Machine-learning estimates, not calculations

Calculations on a pair made of N in an interstitial position and a Si dopant on a Ga site in β-Ga$_2$O$_3$ in C2/m, no. 12 with surrogate HSE06 yield a binding energy E$_b$ for n-type limit, E$_F$ = E$_c$ (> 0 is attractive) of 0.71 eV.
With ML-predicted HSE06, we obtain for a pair made of a F dopant on an O site and a Ca dopant on a La site in hexagonal La$_2$O$_3$ in P-3m1, no. 164 a binding energy E$_b$ for (Ca$_{\mathrm{La}}$-F$_{\mathrm{O}}$) (q = -2) formed from Ca$_{\mathrm{La}}$ (q = -1) + F$_{\mathrm{O}}$ (q = -1) (> 0 is attractive) of 0.1 eV.
Calculations on a pair made of a Zn dopant on a Zr site and a Cd dopant on a Zr site in zircon-type ZrSiO$_4$ with ML-HSE06 yield a binding energy E$_b$ for E$_F$ = E$_v$ + E$_g$/2 (> 0 is attractive) of -1.06 eV.
With ML-predicted HSE06, we obtain for a pair made of Fe in an interstitial position and an O vacancy defect in monoclinic HfO$_2$ a binding energy E$_b$ for (Vac$_{\mathrm{O}}$-Fe$_{\mathrm{i}}$) (q = +5) formed from Vac$_{\mathrm{O}}$ (q = +2) + Fe$_{\mathrm{i}}$ (q = +3) (> 0 is attractive) of -1.03 eV.
Calculations on a pair made of a Na dopant on an Al site and a Mn dopant on an Al site in rhombohedral LaAlO$_3$ in R-3c, no. 167 with ML-estimated HSE06 yield a binding energy E$_b$ for (Mn$_{\mathrm{Al}}$-Na$_{\mathrm{Al}}$) (q = +1) formed from Mn$_{\mathrm{Al}}$ (q = +1) + Na$_{\mathrm{Al}}$ (q = 0) (> 0 is attractive) of 0.65 eV.
With estimated HSE06, we obtain for a pair made of Cu in an interstitial position and a Mg dopant on a Si site in quartz (SiO$_2$) in P3$_2$21, no. 154 a binding energy E$_b$ for (Mg$_{\mathrm{Si}}$-Cu$_{\mathrm{i}}$) (q = -1) formed from Mg$_{\mathrm{Si}}$ (q = -2) + Cu$_{\mathrm{i}}$ (q = +1) (> 0 is attractive) of 2.9 eV.
Calculations on Ca on Zn's site next to Cu on Zn's site in wurtzite ZnO in P63mc with estimated HSE06 yield a binding energy E$_b$ for (Ca$_{\mathrm{Zn}}$-Cu$_{\mathrm{Zn}}$) (q = +1) formed from Ca$_{\mathrm{Zn}}$ (q = 0) + Cu$_{\mathrm{Zn}}$ (q = +1) (> 0 is attractive) of 0.08 eV.
With surrogate HSE06, we obtain for a pair made of an In dopant on an Al site and a Ga dopant on an Al site in α-Al$_2$O$_3$ a binding energy E$_b$ for (Ga$_{\mathrm{Al}}$-In$_{\mathrm{Al}}$) (q = +1) formed from Ga$_{\mathrm{Al}}$ (q = 0) + In$_{\mathrm{Al}}$ (q = +1) (> 0 is attractive) of 0.04 eV.
With ML-predicted HSE06, we obtain for a pair made of a Sn dopant on a Ga site and a Ca dopant on a Ga site in zinc-blende GaP in F-43m, no. 216 a binding energy E$_b$ for neutral pair from neutral constituents (> 0 is attractive) of 2.56 eV.
Calculations on a pair made of a Na dopant on a Zn site and a Na dopant on an In site in InGaZnO$_4$ in P2/m, no. 10 (ordered alloy) with ML-HSE06 yield a binding energy E$_b$ for (Na$_{\mathrm{In}}$-Na$_{\mathrm{Zn}}$) (q = -1) formed from Na$_{\mathrm{In}}$ (q = 0) + Na$_{\mathrm{Zn}}$ (q = -1) (> 0 is attractive) of 0.41 eV.
Calculations on a pair made of a Fe dopant on an Al site and a Ca dopant on an Al site in wurtzite AlN in P6$_3$mc, no. 186 with ML-predicted HSE06 yield a binding energy E$_b$ for (Ca$_{\mathrm{Al}}$-Fe$_{\mathrm{Al}}$) (q = -1) formed from Ca$_{\mathrm{Al}}$ (q = -1) + Fe$_{\mathrm{Al}}$ (q = 0) (> 0 is attractive) of 0.16 eV.
Calculations on a pair made of O in an interstitial position and a F dopant on an As site in zinc-blende AlAs in F-43m, no. 216 with ML-estimated HSE06 yield a binding energy E$_b$ for (F$_{\mathrm{As}}$-O$_{\mathrm{i}}$) (q = 0) formed from F$_{\mathrm{As}}$ (q = 0) + O$_{\mathrm{i}}$ (q = 0) (> 0 is attractive) of 1.02 eV.